Machine-learning estimates, not calculations

R3̄m Y₂C(0001)/R3̄c LaAlO₃(011̄2) stack by ML-estimated r²SCAN+rVV10 (remark: this method failed a lab check: work of separation) -> ideal work of separation (W_sep) 1.3 J/m2
Cmcm NiB(111) on Fm-3m ScSe(100) by ML-estimated r²SCAN+rVV10 -> ideal work of separation (W_sep) 1.84 J/m2
P3̄1c Ti₆O(0001)/Pm3̄m MgPd(111) stack by ML-estimated r²SCAN+rVV10 -> ideal work of separation (W_sep) 3.6 J/m2
Fd3̄m Si(111)/P2₁/c HfO₂(101̄) stack by ML-estimated r²SCAN+rVV10 -> ideal work of separation (W_sep) 1.78 J/m2
Cmcm CsCuO(100) on Pnma NdBO3(101) by ML-estimated r²SCAN+rVV10 -> ideal work of separation (W_sep) 0.9 J/m2
P3₁21 IrGe₄(0001)/P2₁/c Pd₇Se₂(100) stack by ML-estimated r²SCAN+rVV10 -> ideal work of separation (W_sep) 2.81 J/m2
Im-3m Fe(110) on Pm-3m TbMg(100) by ML-estimated r²SCAN+rVV10 -> ideal work of separation (W_sep) 3.13 J/m2
I4₁/amd WB(001)/Fd3̄m ScNi₂(100) stack by ML-estimated r²SCAN+rVV10 -> ideal work of separation (W_sep) 4.48 J/m2
I4/mcm Nb₅Si₃(100)/I4/mmm VNi₃(001) stack by ML-estimated r²SCAN+rVV10 -> ideal work of separation (W_sep) 4.73 J/m2
I4/mcm Pt3Ge(101) on P-6m2 LiPd(10-10) by ML-estimated r²SCAN+rVV10 -> ideal work of separation (W_sep) 3.08 J/m2
Cmc2₁ WP₂(021)/Pnma GeSe(100) stack by ML-estimated r²SCAN+rVV10 (remark: this method failed a lab check: work of separation) -> ideal work of separation (W_sep) 0.52 J/m2
I4/mmm Dy2O2Te(103) on R3m GeTe(11-20) by ML-estimated r²SCAN+rVV10 -> ideal work of separation (W_sep) 0.56 J/m2
Fm3̄m DyH₂(111)/P4/mbm Ta₃B₂(110) stack by ML-estimated r²SCAN+rVV10 -> ideal work of separation (W_sep) 2.9 J/m2
P2₁/m Ir₄Si₅(001)/Ibam SiSe₂(010) stack by ML-estimated r²SCAN+rVV10 (remark: this method failed a lab check: work of separation) -> ideal work of separation (W_sep) 0.53 J/m2
I4₁/amd Sn(110)/Fm3̄m Ag(110) stack by ML-estimated r²SCAN+rVV10 -> ideal work of separation (W_sep) 1.86 J/m2
I4/mmm Gd₂BiO₂(101)/P6₃/mmc CaIn₂P₂(0001) stack by ML-estimated r²SCAN+rVV10 (remark: this method failed a lab check: work of separation) -> ideal work of separation (W_sep) 1.11 J/m2